Approximate values from a learned model (not simulated directly):

formula & symmetry & system & theory & remark & result \\
\hline
Ag2Br8Ca3 & #12 & - & ML-r2SCAN+rVV10 & - & shear modulus 6 GPa \\
Rh(111)/monolayer HfS2 & - & - & ML-r2SCAN+rVV10 & - & unrelaxed work of separation 1.6 J/m² \\
B3Ge8KLu3O18Rb & #2 & - & ML-r²SCAN & - & electronic permittivity 3.5 \\
La2Te15Y8 & #166 & (0001) slab, from the bulk band edges & ML-r²SCAN & - & ionization energy 5.9 eV \\
HfPTi & #189 & (10-10) slab & ML-r²SCAN & - & work function 3.8 eV \\
C17H18O4 & #9 & 300 K & ML-r²SCAN & - & isotopically pure lattice thermal conductivity 1.2 W/(m K) \\
C2HCuN4O2 & #19 & - & ML-r2SCAN+rVV10 & - & predicted band gap 1.1 eV \\
N2OZr2 & #62 & - & ML-r2SCAN+rVV10 & - & bulk modulus 223 GPa \\
CaAg(010) [Cmcm]/BeTe(100) [F-43m], fit 2 & - & - & ML-r2SCAN+rVV10 with HSE06 band edges & this method failed a lab check & electron barrier 1.1 eV \\
O6H21BN3P & Cc & - & ML-r2SCAN+rVV10 & - & predicted band gap 5.8 eV \\
Ba2GeNa4O10V & #71 & - & ML-r²SCAN & - & mean electron mass 9 m_e \\
BeCo4Rh & #216 & (100) slab & ML-r²SCAN & - & work function 4.6 eV \\
Br8PbTl6 & #148 & - & ML-r2SCAN+rVV10 & - & mean electron mass 0.9 m_e \\
junction between Ge and Si0.6875Ge0.1875Sn0.125, strained to Si (001) & - & - & ML-HSE06+SOC & this method failed a lab check & hole barrier from the first layer into the second 0.4 eV \\
Be9Ca3N12PaPu2 & #139 & - & ML-r²SCAN & - & shear modulus 96 GPa \\
Ba in Co at 750 K & - & - & ML-r²SCAN & - & free energy of segregation to grain boundaries -2.2 eV \\
CNTi & #65 & - & ML-r²SCAN & - & shear modulus 115 GPa \\
Sr2Y2O5 on 4H-SiC & - & - & ML-r2SCAN with hybrid band edges & a learned potential made the glass; this method failed a lab check & electron barrier -0.4 eV \\
largely disordered La on an Al2O3 substrate & - & - & ML-r²SCAN & a learned potential made the glass; this method failed a lab check & effective work function 3.4 eV \\
caesium tantalate & #12 & - & ML-G0W0 with spin-orbit coupling & - & predicted band gap 6.0 eV \\
junction between SrSn0.75Ge0.25O3 and PbZr0.25Ge0.75O3, strained to NdScO3 (001) & - & - & an ML model of a dielectric-dependent hybrid+SOC & this method failed a lab check & electron barrier from the first layer into the second 0.4 eV \\
a-TaLaON (24.7 at.% Ta, 6.2 at.% La, 65.7 at.% O and 3.5 at.% N) & - & - & ML-r2SCAN+rVV10 & a learned potential made the glass & Young's modulus 91 GPa \\
L12 CuNi3 & - & - & ML-r2SCAN, quasi-harmonic to first order & - & mean linear thermal expansion at 300 K by r2SCAN 12 10⁻⁶/K \\
Br4F2Rb2Ta & #12 & - & ML-r2SCAN+rVV10 & - & mean electron mass 15 m_e \\
V(100) [Im-3m]/BaSiO3(001) [P2_12_12_1] & - & - & ML-r2SCAN+rVV10 with HSE06 band edges & this method failed a lab check & electron barrier 0.9 eV \\
Al2O3(01-12) [R-3c] with a CrB(010) [Cmcm] overlayer & - & - & ML-r2SCAN+rVV10 & this method failed a lab check & work of separation 2.1 J/m² \\
chromium metal & #229 & Zn in dilute solid solution & ML-r²SCAN & - & heat of solution from its element 0.5 eV \\
CuMo & #166 & (0001) slab & ML-r²SCAN & - & surface energy 2.2 J/m2 \\
SrBi2Ta2O9(100) [Cmc2_1] with a RbO(001) [Immm] overlayer & - & - & ML-r2SCAN+rVV10 & this method failed a lab check & work of separation 0.5 J/m² \\
Cu(111)/monolayer WSSe (Se side down) & - & - & ML-r2SCAN+rVV10 with HSE06 band edges & this method failed a lab check & electron barrier 0.8 eV \\
Zr2Cr3Si & Cmcm & - & ML-r²SCAN & - & plasma frequency 2.1 eV \\
La2NiHfS5 & Cmc21 & - & ML-r²SCAN & - & predicted band gap 0.0 eV \\